Rough figures, taken from calculations and perturbed at random

* monoclinic HfO2, nearest-neighbour configuration of substitutional Y on the Hf site and the C_O substitutional defect: approximate HSE06 (remark: C_O–Y_Hf(+5) has rearranged away from the named sites; C_O–Y_Hf(+5) may not be converged; the host may rearrange around C_O(+6); C_O(+6) may not be converged) fixed-charge binding energy (q = +5) 1.56 eV
* zinc-blende ZnSe (space group F-43m), single Se vacancy next to the Zn monovacancy: approximate HSE06 pair binding energy (v_Se(0) + v_Zn(-2) → v_Se–v_Zn(-2)) 0.92 eV
* 4H-SiC, C on the Si site paired with Cl at a C site: approximate HSE06 (remark: C_Si–Cl_C(-1) can rearrange into a lower defect; C_Si–Cl_C can rearrange into a lower defect) pair binding energy (C_Si(0) + Cl_C(-1) → C_Si–Cl_C(-1)) 2.8 eV
* zinc-blende GaP (space group F-43m), single S atom replacing P as a nearest neighbour of a vacancy left by a missing Ga atom: approximate HSE06 (remark: v_Ga can rearrange into a lower defect) complex binding energy, S_P(+1) + v_Ga(-1) → S_P–v_Ga(0) 1.13 eV
* HfZrO4 (space group Pc), Mg substituting for Hf next to the Ga_Hf substitutional defect, an ordered alloy: approximate HSE06 (remark: some electrons of Ga_Hf–Mg_Hf(-5) may be the host's own; Ga_Hf–Mg_Hf(-5) may not be converged; the host may rearrange around Ga_Hf–Mg_Hf(-5); some electrons of Ga_Hf(-3) may be the host's own; the host may rearrange around Ga_Hf(-3)) binding energy of the -5 complex -0.89 eV
* θ-Al2O3 (space group C2/m), complex of a H atom at an interstitial site and a H interstitial: approximate HSE06 binding energy (positive if they attract) (between neutral defects) 3.54 eV
* silicon, nearest-neighbor pair of a Ga_Si substitution and substitutional Ga on the Si sublattice: approximate HSE06 binding energy (positive if they attract) (Ga_Si(-1) + Ga_Si(-1) + h⁺ → Ga_Si–Ga_Si(-1)) 0.05 eV
* hexagonal GaN, As on N's site next to Mn on Ga's site: approximate HSE06 binding energy (positive if they attract) (As_N(0) + Mn_Ga(+2) → As_N–Mn_Ga(+2)) 1.01 eV
* cubic GaAs, N on the As sublattice as a nearest neighbour of a vacancy left by a missing Ga atom: approximate HSE06 (remark: v_Ga can rearrange into a lower defect) binding energy (positive if they attract) (N_As(0) + v_Ga(-2) → N_As–v_Ga(-2)) -0.12 eV
* low quartz (SiO2), Al_Si-Ge_Si complex: approximate HSE06 pair binding energy (Al_Si(+1) + Ge_Si(0) → Al_Si–Ge_Si(+1)) -0.04 eV
* zinc-blende ZnTe, N_Te-V_Te complex: approximate HSE06 (remark: N_Te–v_Te can rearrange into a lower defect; v_Te can rearrange into a lower defect) equilibrium binding energy at the valence band's top 0.89 eV
* β-Ga2O3 (space group C2/m), Ca at a site normally held by Ga immediately neighbouring Hf on the Ga sublattice: approximate HSE06 complex binding energy for total charge +1 0.84 eV
* β-Si3N4 (space group P63/m), P-on-Si substitution paired with H at an interstitial site at nearest-neighbour distance: approximate HSE06 binding energy (positive if they attract) (P_Si(-1) + H_i(-1) → P_Si–H_i(-2)) 0.8 eV
* zinc-blende ZnS, sodium on the zinc site next to sodium on the zinc site: approximate HSE06 binding energy (positive if they attract) (Na_Zn(-1) + Na_Zn(-1) + 2 h⁺ → Na_Zn–Na_Zn(0)) 1.84 eV
* m-ZrO2, Cl_O-Si_Zr pair: approximate HSE06 (remark: Cl_O–Si_Zr(+5) can rearrange into a lower defect; Cl_O–Si_Zr(+5) may not be converged; the host may rearrange around Cl_O–Si_Zr(+5); the host may rearrange around Cl_O(+3)) Fermi-level-dependent binding energy at the host's own trapped hole's level 0.96 eV
* cuprite (Cu2O), H at an interstitial site with one H atom in an interstitial position as its nearest neighbour: approximate HSE06 (remark: the host may rearrange around H_i–H_i(-2); the host may rearrange around H_i(-1)) binding energy (positive if they attract) (H_i(-1) + H_i(-1) → H_i–H_i(-2)) 0.47 eV
* zinc-blende SiGe, one P atom in place of a host Ge atom in the first coordination shell of a single Sn atom replacing Ge, an ordered alloy: approximate HSE06 (remark: P_Ge–Sn_Ge(+1) can rearrange into a lower defect; Sn_Ge(0) can rearrange into a lower defect) binding energy of the complex formed via P_Ge(+1) + Sn_Ge(0) → P_Ge–Sn_Ge(+1) -0.22 eV
* HfSiO4 (space group I41/amd), 1NN complex of a single Ti atom replacing Hf with B substituting for Si: approximate HSE06 (remark: the host may rearrange around B_Si–Ti_Hf(+2)) binding energy of the complex formed via B_Si(+1) + Ti_Hf(+1) → B_Si–Ti_Hf(+2) 0.09 eV
* wurtzite ZnO, Al occupying one Zn site and Al substituting for Zn side by side: approximate HSE06 neutral binding energy -0.43 eV
* hexagonal La2O3, Hf on La's site next to Y on La's site: approximate HSE06 (remark: a level of Hf_La(0) may be missing) binding energy with pair and constituents neutral 0.8 eV
* B1 MgO, single N atom replacing O next to the O monovacancy: approximate HSE06 binding energy (positive if they attract) (N_O(-1) + v_O(+1) → N_O–v_O(0)) 0.36 eV
* rhombohedral perovskite LaAlO3, Mg_Al substitutional defect as a nearest neighbour of one Mg atom in place of a host Al atom: approximate HSE06 (remark: the host may rearrange around Mg_Al–Mg_Al(0)) binding energy (attraction positive) for Mg_Al(0) + Mg_Al(0) → Mg_Al–Mg_Al(0) 0.6 eV
* Si2N2O (space group Cmc21), nearest-neighbor pair of phosphorus substituting for silicon and aluminum replacing a silicon atom: approximate HSE06 binding energy with pair and constituents neutral 5.66 eV
* BN (space group F-43m), Si_B-V_N complex: approximate HSE06 (remark: v_N can rearrange into a lower defect) binding energy with pair and constituents neutral 5.73 eV
* tungstenite (WS2) (space group P63/mmc), 1NN complex of a single Cl atom replacing S with the Cl_S substitutional defect: approximate HSE06 (remark: Cl_S–Cl_S(+2) has its parts in two layers) association energy for Cl_S(+1) + Cl_S(+1) → Cl_S–Cl_S(+2) -0.02 eV
* rutile SnO2 (space group P42/mnm), nearest-neighbour configuration of substitutional Ta on the Sn site and the Sb-on-Sn substitution: approximate HSE06 binding energy, neutral complex from neutral partners -0.14 eV